- monoclinic Al₄HgO₁₃SrTa₂ [C2/c]: ML-r2SCAN κ_L (avg., isotopically pure, 300 K, r2SCAN-BTE) 2.33 W m-1 K-1
- In(101) on Ta-ended Ta2N(0001) (ε-Fe2N structure): ML-r²SCAN+rVV10 (remark: this method failed a lab check) work of separation 3.20 J/m^2
- orthorhombic zinc orthogermanate (0 0 1) [Pbca], from the bulk band edges: ML-r2SCAN ionization potential (IP) 7.38 eV
- monoclinic CsFHfS₂ [P2₁/m], S self-interstitial: ML-r²SCAN with HSE06 band edges (remark: further charges may be stable) (0/-1) level relative to the valence band maximum 2.35 eV
- NbSe₂/monolayer PdSe₂ junction: ML-r²SCAN+rVV10 with HSE06 band edges (remark: this method failed a lab check) electron injection barrier 1.71 eV
- cubic cesium rubidium rhodium chloride Cs₂RbRhCl₆ [Fm3̄m]: ML-r²SCAN+rVV10 estimated electronic band gap 2.11 eV
- orthorhombic lanthanum rhodium germanide La₂Rh₃Ge₅ (1 0 1) [Ibam]: ML-r2SCAN surface energy σ 1.12 J/m^2
- schuetteite (basic mercury(II) sulfate) [P3₁21], O vacancy: ML-HSE06 (remark: further charges may be stable) (0/-1) level relative to the valence band maximum 2.25 eV
- YGaGe [P3m1], (0001) surface: ML-r2SCAN surface energy σ 1.09 J/m^2
- monoclinic titanium pyroarsenate [C2/c], vanadium dopant on a Ti site: ML-r²SCAN with HSE06 band edges (remark: further charges may be stable) (0/-1) level relative to the valence band maximum 3.30 eV
- P-3m1 ZrS2(0001) on I4mm Pb2ZrTiO6(100) [perovskite (110)]: ML-r²SCAN+rVV10 with HSE06 band edges valence band offset ΔE_v (positive if lower in Pb₂ZrTiO₆) 0.02 eV
- glassy silicon lanthanum hafnium oxide (La/(Si+La+Hf) = 0.21, Hf/(Si+La+Hf) = 0.1): ML-r²SCAN+rVV10 (remark: a learned potential made the glass) gravimetric density 3.88 g/cm^3
- Cu2SnSe2O [Cc]: ML-r2SCAN B_0 61 GPa
- orthorhombic thallium rubidium chloride Tl₃RbCl₄ [Cmmm]: ML-r²SCAN+rVV10 estimated electronic band gap 3.01 eV
- hexagonal indium monoarsenide [P6₃mc], Mg dopant on an In site: ML-r²SCAN+rVV10 with HSE06 band edges (remark: further charges may be stable) (+1/0) level relative to the valence band maximum 0.01 eV
- RhPd2Sn2 [Cmc21]: ML-r2SCAN ω_p 3.79 eV
- tetragonal Sc₂NiGa₇ intermetallic [I4₁md]: ML-r2SCAN estimated electronic band gap 0.00 eV
- monoclinic As₄BiGdO₁₆Tl₂ [C2/m]: ML-HSE06 estimated electronic band gap 2.95 eV
- orthorhombic FK₂O₂Tl [Pmmn]: ML-HSE06 estimated electronic band gap 2.24 eV
- orthorhombic yttrium oxide nitrate [Pcca]: ML-r2SCAN B_0 79 GPa
- K2O29 [Imm2]: ML-r2SCAN formation energy from the elements -0.16 eV atom⁻¹
- pyrochlore La₂Zr₂O₇(110) covered by tetragonal FeNi(001): ML-r²SCAN+rVV10 with HSE06 band edges (remark: this method failed a lab check) electron injection barrier 1.68 eV
- cubic RuSi(100) covered by cuprite Cu₂O(110): ML-r²SCAN+rVV10 (remark: this method failed a lab check) work of separation 2.62 J/m^2
- tetragonal trilithium tantalate [P4₂/n]: ML-r²SCAN+rVV10 κ_L (avg., isotopically pure, 300 K, r2SCAN-BTE) 4.9 W m-1 K-1